| compound | space group | case | functional | defect formation energy [eV] |
|---|---|---|---|---|
| Ta<sub>49</sub>Ni<sub>11</sub>Ge<sub>12</sub> | P422, No. 89 | neutral missing Ta atom (v<sub>Ta</sub>), under tantalum-rich conditions | ML-r2SCAN meta-GGA | 0.27 |
| La<sub>6</sub>GdSn<sub>7</sub>N<sub>7</sub> | Pc, No. 7 | neutral missing N atom (v<sub>N</sub>), under nitrogen-rich conditions | ML-r2SCAN meta-GGA | 1.67 |
| ZrSn<sub>2</sub>O<sub>6</sub> | Pbcn, No. 60 | neutral missing O atom (v<sub>O</sub>), under oxygen-rich conditions | ML-r2SCAN meta-GGA | 4.47 |
| Ba<sub>5</sub>In<sub>2</sub>O<sub>2</sub> | P4/mmm, No. 123 | neutral missing Ba atom (v<sub>Ba</sub>), under barium-rich conditions | ML-r2SCAN+rVV10 | 1.61 |
| SrGa<sub>2</sub>Bi<sub>2</sub> | P2/m, No. 10 | neutral missing Ga atom (v<sub>Ga</sub>), under gallium-rich conditions | ML-r2SCAN+rVV10 | 0.74 |
| AlGe<sub>4</sub>H<sub>3</sub> | P6<sub>3</sub>/mmc, No. 194 | neutral missing Ge atom (v<sub>Ge</sub>), under germanium-rich conditions | ML-r2SCAN meta-GGA | 1.73 |
| ordered Sn<sub>0.75</sub>Ge<sub>0.25</sub>Te | P4/mmm, No. 123 | neutral missing Te atom (v<sub>Te</sub>), under tellurium-rich conditions | ML-r2SCAN+rVV10 | 1.98 |
| C<sub>4</sub>H<sub>20</sub>MnN<sub>4</sub>Te<sub>2</sub> | C2/c, No. 15 | neutral missing C atom (v<sub>C</sub>), under carbon-rich conditions | ML-r2SCAN+rVV10 | 0.33 |
| La<sub>7</sub>MnFeRu<sub>16</sub> | P6<sub>3</sub>/mmc, No. 194 | neutral missing Ru atom (v<sub>Ru</sub>), under ruthenium-rich conditions | ML-r2SCAN meta-GGA | 0.83 |
| Si<sub>15</sub>Pd<sub>7</sub>C<sub>21</sub> | Cc, No. 9 | neutral missing Si atom (v<sub>Si</sub>), under silicon-rich conditions | ML-r2SCAN meta-GGA | 2.47 |
| InAl(LaTe<sub>3</sub>)<sub>2</sub> | C2, No. 5 | neutral missing Te atom (v<sub>Te</sub>), under tellurium-rich conditions | ML-r2SCAN meta-GGA | 1.72 |
| FeO<sub>2</sub>La<sub>7</sub> | P4/mnc, No. 128 | neutral missing Fe atom (v<sub>Fe</sub>), under iron-rich conditions | ML-r2SCAN meta-GGA | 0.48 |
| Sc<sub>3</sub>Cr<sub>3</sub>CdGa | P6<sub>3</sub>/mmc, No. 194 | neutral missing Cd atom (v<sub>Cd</sub>), under cadmium-rich conditions | ML-r2SCAN meta-GGA | 1.68 |
| VTeO<sub>6</sub> | R-3, No. 148 | neutral missing O atom (Va<sub>O</sub>), under oxygen-rich conditions | ML-r2SCAN+U | 0.57 |
| Gd<sub>2</sub>CrO<sub>6</sub> | C2/c, No. 15 | neutral missing Cr atom (v<sub>Cr</sub>), under chromium-rich conditions | ML-r2SCAN meta-GGA | 10.42 |
| TiO2 | P42/mnm | neutral O vacancy, O-rich | ML-r2SCAN meta-GGA | 5.29 |
| V<sub>3</sub>Al<sub>4</sub>Pt<sub>2</sub> | P1, No. 1 | neutral missing Al atom (Va<sub>Al</sub>), under aluminum-rich conditions | ML-r2SCAN meta-GGA | 2.04 |
| Sc<sub>6</sub>C<sub>3</sub>N<sub>2</sub> | R-3m, No. 166 | neutral missing N atom (v<sub>N</sub>), under nitrogen-rich conditions | ML-r2SCAN meta-GGA | 3.95 |
| CH7NO | Pbca | neutral N vacancy, N-rich | ML-r2SCAN meta-GGA | 3.01 |
| In4Ni21Pd2Au5 | P-1 | neutral Au vacancy, Au-rich | ML-r2SCAN meta-GGA | 0.87 |
| BeGeN<sub>2</sub> | Pna2<sub>1</sub>, No. 33 | neutral missing Be atom (v<sub>Be</sub>), under beryllium-rich conditions | ML-r2SCAN meta-GGA | 6.99 |
| CaCuCdSiS<sub>4</sub> | I-4, No. 82 | neutral missing Cu atom (v<sub>Cu</sub>), under copper-rich conditions | ML-r2SCAN meta-GGA | -0.04 |
| Ba3NiAs2O9 | P63/mmc | neutral As vacancy, As-rich | ML-r2SCAN+U | 8.23 |
| YCu4Ga | F-43m | neutral Ga vacancy, Ga-rich | ML-r2SCAN meta-GGA | 1.98 |